Surrogate-model predictions

## alpha-Al2O3 [R-3c], Mn_i-O_i complex
estimated HSE06 results
neutral complex dissociation energy: 3.23 eV

## polar orthorhombic HfO2, Lu replacing a Hf atom next to a C_i interstitial
ML-predicted HSE06 results
remark: shallow levels aren't counted
position of the 0/-1 level above the VBM: 3.34 eV

## SiO2 [P3221], Sb_int in the +1 charge state, α-quartz
ML-predicted HSE06 results
migration barrier: 0.61 eV

## monoclinic ZrO2, nearest-neighbor pair of Li at a Zr site and Cl replacing an O atom
ML-estimated HSE06 results
neutral binding energy: 5.8 eV

## SiC [F-43m], Mo migration by the interstitial mechanism, 3C, charge +3
ML-estimated HSE06 results
migration enthalpy: 2.85 eV

## diamond cubic silicon, substitutional Ge atom complexed with vanadium in an interstitial position
ML-predicted HSE06 hybrid DFT results
pair binding energy for Ge_Si× + vanadium_i• → (Ge_Si-vanadium_i)• (positive if bound): 0.06 eV

## bulk 2H-WS2, Hf(i) in the +4 charge state
ML-predicted r2SCAN results
diffusion barrier: 1.45 eV

## Si2N2O [Cmc21], nearest-neighbour configuration of a single Ga atom replacing Si and B occupying one Si site
ML-predicted HSE06 results
remark: shallow levels aren't counted
transition level above valence band (-1/-2): 2.17 eV

## wurtzite AlN, Ga atom occupying an Al site paired with a Te atom occupying a N site
surrogate HSE06 results
remark: shallow levels aren't counted
position of the +2/+1 level above the VBM: 0.6 eV

## bixbyite Y2O3, complex of a F interstitial and an extra, interstitial K atom
ML-HSE06 results
remark: shallow levels aren't counted
transition level above valence band (+1/0): 0.94 eV

## BN [F-43m], La migration by the interstitial mechanism, zinc-blende, charge +3
ML-estimated r2SCAN results
kinetic barrier to long-range diffusion: 3.06 eV

## zinc-blende GaAs, Te on As's site next to interstitial F
ML-predicted HSE06 results
Fermi-level-dependent binding energy at the conduction band's bottom: 0.44 eV

## β-Ga2O3, 1NN complex of one O atom in an interstitial position with one Co atom in an interstitial position
ML-HSE06 results
binding energy (Fermi level at the host's own trapped hole's level): -0.59 eV

## rhombohedral perovskite LaAlO3, Ca occupying one Al site as a nearest neighbour of P at a site normally held by Al
surrogate HSE06 results
equilibrium binding energy at mid-gap: 0.54 eV

## bixbyite In2O3, Ca on In's site next to Sb on In's site
estimated HSE06 results
Fermi-level-dependent binding energy at mid-gap: 0.93 eV

## 2H-WSe2 [P63/mmc], extra C atom between lattice sites immediately neighbouring Na substituting for W
estimated HSE06 results
binding energy at E_F = the valence band's top: 1.87 eV

## beta-Si3N4, Zr_Si-O_i pair
estimated HSE06 results
neutral binding energy: 0.95 eV

## 3C-GaP, complex of magnesium substituting for gallium and a vacancy on the phosphorus site
surrogate HSE06 results
binding energy of the complex formed via Mg_Ga(-1) + v_P(+1) → Mg_Ga–v_P(0): 0.99 eV

## BAs [F-43m], Pt_i [0], zinc-blende
ML-estimated HSE06 results
migration barrier: 1.15 eV

## CaF2 [Fm-3m], complex of a Mg atom occupying a Ca site and a Ni interstitial
ML-predicted HSE06 results
remark: shallow levels aren't counted
E(+2/+1) − E_VBM: 3.57 eV

## wurtzite ZnO, vacancy of Zn next to interstitial Co
estimated HSE06 results
binding energy (attraction positive) for v_Zn(-1) + Co_i(+2) → v_Zn–Co_i(+1): 3.88 eV

## CuAu-I ordered InGaAs2 [P-4m2], rhenium atom occupying a gallium site paired with interstitial manganese, an ordered alloy
surrogate HSE06 results
binding energy (positive if they attract) (Re_Ga(0) + Mn_i(+1) → Re_Ga–Mn_i(+1)): 0.6 eV

## quartz-type GeO2, single Se atom replacing O paired with a single Be atom replacing Ge at nearest-neighbour distance
ML-estimated HSE06 results
binding energy with pair and constituents neutral: 3 eV

## bulk 2H-MoS2, Hf in place of one Mo atom paired with an extra, interstitial K atom
ML-predicted HSE06 results
remark: shallow levels aren't counted
0/-1 thermodynamic level (from VBM): 0.21 eV

## rutile SnO2, Mn in place of one Sn atom next to a Si atom occupying a Sn site
ML-predicted HSE06 results
remark: shallow levels aren't counted
location of ε(0/-1) above the valence band edge: 2.48 eV

## rock-salt MgO, substitutional Hf on the Mg site with Sc substituting for Mg as its nearest neighbour
estimated HSE06 results
binding energy (positive if they attract) (Hf_Mg(0) + Sc_Mg(+1) → Hf_Mg–Sc_Mg(+1)): 0.37 eV